# Approximate values from a learned model for possibly hypothetical materials (not simulated directly)

## Hf2Mn3Nb7Si2Ge3 in Fmm2
ML-r2SCAN meta-GGA results
compression modulus: 166 GPa

## Sc3TlO6 in Ia-3
ML-G0W0 with spin-orbit coupling results
estimated band gap: 3.3 eV

## fcc Ni, dilute-limit Ru incorporation
ML-r2SCAN meta-GGA results
enthalpy of solution from the pure element: 0.5 eV

## monolayer MoSe2–amorphous AlO0.33N0.78 interface
ML-r²SCAN with hybrid band edges results
remark: a learned potential made the glass; this method failed a lab check
electron tunneling barrier: 1.2 eV